Neural-network predictions for real and hypothetical materials (not first-principles results):

Task: estimate the ML-r2SCAN meta-GGA result for Na₂GaAgCl₂F₈ (I4̄m2).
Answer: predicted energy band gap 0.92 eV

Task: estimate the ML-HSE06, on the structure from r2SCANh result for Ca3Ti2O7 (I4/mmm).
Answer: high-frequency dielectric constant (HSE06) 4.57

Task: estimate the ML-HSE06 hybrid DFT result for RhSeO₄ (P1̄).
Answer: predicted energy band gap 2.24 eV

Task: estimate the ML-HSE06 hybrid DFT result for Pd6Cu2S (Fm-3m).
Answer: predicted energy band gap 0.00 eV

Task: estimate the ML-r2SCAN with HSE06's shift result for amorphous Ga19Se58Te23 (remark: a learned potential made the glass; this method failed a lab check).
Answer: predicted Tauc band gap 0.93 eV

Q: What does ML-r2SCAN+rVV10 with HSE06 band edges give for NaTaO₃(010) with a Cu₃Au(111) overlayer?
A: The n-type Schottky barrier is 0.69 eV.

Q: What does ML-r2SCAN meta-GGA give for Li₂Ca₇C₇O₂₃ (P3̄m1)?
A: The hole mass is 5.9 mₑ.

Task: estimate the ML-r2SCAN+rVV10 result for In₂O₃–WO₃–MgO glass (49.3 mol% In₂O₃, 35.8 mol% WO₃, 14.9 mol% MgO) (remark: a learned potential made the glass).
Answer: volumetric mass density 6.72 g/cm^3

Task: estimate the ML-r2SCAN+D3 result for amorphous As54Te6S40 (remark: a learned potential made the glass).
Answer: predicted bandgap energy with band tails omitted 1.65 eV

Q: What does ML-r2SCAN meta-GGA give for the SiO₂/Lu₃Mo interface (remark: a learned potential made the glass)?
A: The unrelaxed work of adhesion is 3.11 J m⁻².

Task: estimate the ML-r2SCAN with HSE06's shift result for SiO₂–Al₂O₃–ZnO glass (72.3 mol% SiO₂, 13 mol% Al₂O₃, 14.7 mol% ZnO) (remark: a learned potential made the glass; this method failed a lab check).
Answer: predicted Tauc band gap 5.46 eV

Task: estimate the ML-r2SCAN+rVV10 result for SnSeOF2 (C2/m) (remark: without LO-TO splitting).
Answer: maximum zone-center phonon frequency (no LO-TO splitting) 794 cm^-1

Q: What does ML-r2SCAN+rVV10 give for Al₀.₆₁Si₀.₃₉O₀.₇₆N₀.₆₂ glass (remark: a learned potential made the glass)?
A: The volumetric mass density is 3.00 g/cm^3.

Q: What does ML-DD-r2SCANH with spin-orbit coupling give for Ca₅Te₃Se₂ (I4̄m2)?
A: The predicted energy band gap is 3.45 eV.

Q: What does ML-HSE06 hybrid DFT give for LiGeSe₂ (1 1 1) (C2/m) (from the bulk band edges)?
A: The ionization energy is 5.68 eV.

Q: What does ML-r2SCAN meta-GGA give for Mn₂Tl₃As₂ (6 3 1) (I4/mmm)?
A: The specific surface energy is 0.40 J m⁻².